Rough figures, taken from calculations and perturbed at random

[approximate hybrid DFT (HSE06)] 4H-SiC (space group P63mc), Be on Si's site next to vanadium (V, which isn't a vacancy) on Si's site: trap level Et − Ev (0/-) = 0.53 eV
[approximate hybrid DFT (HSE06)] monoclinic HfO2 (space group #14), vacancy-hydrogen pair (V_O–H_i) (remark: the atom fills the vacancy): trap level Et − Ev (3+/+) = 1.85 eV
[approximate hybrid DFT (HSE06)] α-Al2O3 (space group R-3c), Ga on Al's site next to interstitial O (remark: some electrons of Ga_Al–O_i(-4) may be the host's own; Ga_Al–O_i(-4) may not be converged): trap level Et − Ev (2-/4-) = 7.74 eV